{"formula": "rhombohedral K6B5As5P2", "sg": "No. 160", "xc": "ML-r2SCAN+rVV10", "shear elastic modulus [GPa]": 14}
{"formula": "amorphous Ga76Ca24 oxynitride with 10% N", "xc": "ML-r2SCAN+rVV10", "remark": "a learned potential made the glass", "mass density (ρ) [g/cm^3]": 4.6}
{"formula": "monoclinic MoB2O6", "sg": "No. 10", "xc": "ML-DFT-r2SCAN", "formation energy [eV/atom]": -2.3}
{"formula": "As2O5", "sg": "P41212", "case": "N on O's site", "xc": "ML-DFT-HSE06", "remark": "further charges may be stable", "E(0/-) - E_VBM [eV]": 2.3}
{"formula": "triclinic I3Br", "sg": "No. 2", "xc": "ML-r2SCAN+rVV10", "bulk modulus B0 [GPa]": 12}
{"formula": "amorphous In48Zn28S24 oxide", "xc": "ML-r2SCAN+rVV10", "remark": "a learned potential made the glass", "E-modulus [GPa]": 83}
{"formula": "orthorhombic Na2SeO4 (111)", "sg": "No. 70", "xc": "ML-r2SCAN+rVV10", "surface energy [J/m²]": 0.5}
{"formula": "trigonal Mo2Si", "sg": "No. 164", "xc": "ML-DFT-r2SCAN", "formation energy [eV/atom]": -0.2}
{"formula": "orthorhombic Ti2N2Te", "sg": "No. 36", "xc": "ML-G0W0 with spin-orbit coupling", "predicted band-gap energy [eV]": 0.7}
{"formula": "rhombohedral Zr3B4C", "sg": "No. 166", "case": "Zr and C on each other's sites, charge: 0", "xc": "ML-DFT-r2SCAN", "formation energy of a pair of neighbouring anti-site defects [eV]": 10.8}
{"formula": "In7BAs8", "sg": "F-43m", "case": "B and In on each other's sites, charge: 0", "xc": "ML-DFT-r2SCAN", "formation energy of a pair of neighbouring anti-site defects [eV]": 1.3}
{"formula": "crystalline Ti3Zn/Al2O3, interfacial oxygen 2 nm⁻²", "xc": "ML-DFT-r2SCAN", "remark": "a learned potential made the glass", "unrelaxed Wad [J/m²]": 3.3}
{"formula": "tetragonal Ba5MgAu2", "sg": "No. 140", "xc": "ML-DFT-r2SCAN", "shear elastic modulus [GPa]": 7}
{"formula": "YMo2As3", "sg": "P4/mmm", "xc": "ML-DFT-r2SCAN", "predicted band-gap energy [eV]": 0.0}
{"formula": "orthorhombic SrY9Ga3O19", "sg": "No. 39", "xc": "ML-r2SCAN, quasi-harmonic to first order", "average linear CTE at 300 K (r2SCAN) [ppm/K]": 8}
{"formula": "L21 MgNi2Sn (110)", "xc": "an ML model of the study of adsorption in HSE06 (starting from r2SCAN's structures)", "ΔE_ads(OH) at the HSE06 level [eV]": -0.6}